Surrogate-model predictions.

Task: estimate the ML-HSE06+SOC result for MgSe/In0.25Ga0.75As0.5Sb0.5 on InP(001) (remark: this method failed a lab check).
Answer: valence band offset (MgSe relative to In0.25Ga0.75As0.5Sb0.5) -2.3 eV

Task: estimate the ML-hybrid DFT (HSE06) result for Cu3Zn3Te2O12 (I213).
Answer: predicted bandgap 3.4 eV

Task: estimate the ML-HSE06 with spin-orbit coupling where it matters, over all directions result for InGeS3 (C2).
Answer: average electron effective mass 0.3 m₀

Q: What does ML-DFT (r2SCAN) give for TlSnF3 (P1, No. 1)?
A: The incompressibility is 14 GPa.

Task: estimate the ML-r2SCAN+rVV10 with HSE06 band edges result for a film of Al(110) on CaWO4(001) (remark: this method failed a lab check).
Answer: electron Schottky barrier 0.5 eV

Task: estimate the ML-HSE06+SOC result for Al0.8125Ga0.1875Sb/In0.25Ga0.75As0.1875Sb0.8125 on CdTe(001) (remark: this method failed a lab check).
Answer: conduction band offset (In0.25Ga0.75As0.1875Sb0.8125 relative to Al0.8125Ga0.1875Sb) -0.9 eV

Task: estimate the ML-DFT (r2SCAN) result for the (11-20) surface plane of SrVGe3 (P63/mmc, No. 194).
Answer: workfunction 4.1 eV

Task: estimate the ML-r2SCAN+rVV10 result for CsBa7Bi3Se3 (R3, No. 146).
Answer: E_f -1.6 eV atom⁻¹

Task: estimate the ML-DFT (r2SCAN) result for Mg2C (Fm-3m) (remark: without LO-TO splitting).
Answer: highest optical phonon frequency at Γ 405 cm^-1

Q: What does ML-hybrid DFT (HSE06) give for PbP2F10 (C2/c, No. 15)?
A: The optical dielectric constant is 2.2.

Task: estimate the ML-hybrid DFT (HSE06) result for Sc19.1Si12.7Al5.6O62.5 glass (remark: a learned potential made the glass).
Answer: predicted electronic gap counting tail states 5.5 eV

Q: What does ML-r2SCAN+rVV10 give for Si15.9Zr10.7B10.4O51N12 glass (remark: a learned potential made the glass)?
A: The density (d) is 3.3 g cm⁻³.

Task: estimate the ML-r2SCAN+rVV10 result for CrHfF7 (P-1).
Answer: predicted bandgap 3.2 eV

Q: What does ML-r2SCAN+rVV10 give for KBiCdCl6 (P-31c, No. 163)?
A: The average electron effective mass is 1.9 m₀.

Q: What does ML-r2SCAN+rVV10 with HSE06 band edges give for the Ti(10-11)–monolayer PbI2 interface (remark: this method failed a lab check)?
A: The electron Schottky barrier is 1.1 eV.

Task: estimate the ML-r2SCAN+rVV10 result for CaSe(100) grown on ScB12(111) (remark: this method failed a lab check).
Answer: work of separation 1.1 J m⁻²